Predictions of a model fitted to DFT for possibly hypothetical materials (not calculations)

Compound & Symmetry & System & Method & Surface energy per unit area [J/m²] \\
\hline
Ag3TbCl6 & P21/c & (001) surface & ML-r²SCAN & 0.18 \\
Mg2InBiTe3S2 & P21 & (100) surface & ML-r2SCAN+rVV10 & 0.38 \\
monoclinic Na3 Sc2 Se6 U1 (100) & C2/m & - & ML-r²SCAN & 0.44 \\
monoclinic B4 Mn1 Ta3 (241̄) & Cm & - & ML-r²SCAN & 3.26 \\
orthorhombic Ga1 Mn1 Si1 (021) & Cmcm & - & ML-r²SCAN & 1.30 \\
cubic Ni17 S15 (111) & Pm3̄m & - & ML-r²SCAN & 0.83 \\
tetragonal Cd1 O6 Pb2 Se1 (312) & I4̄ & - & ML-r2SCAN+rVV10 & 0.66 \\
rhombohedral Cr1 Sc1 Se2 Te5 Tl4 (112̄0) & R3m & - & ML-r2SCAN+rVV10 & 0.37 \\
SrLa5Al8Th2O24 & P-4m2 & (100) surface & ML-r²SCAN & 1.47 \\
La2Ir2Pt2GaAs3 & C2 & (010) surface & ML-r²SCAN & 1.11 \\
orthorhombic Bi1 Cs2 Na1 (001) & Cmcm & - & ML-rev-vdW-DF2 & 0.22 \\
tetragonal In1 Pt4 Zn5 (001) & I4/mmm & - & ML-r²SCAN & 0.86 \\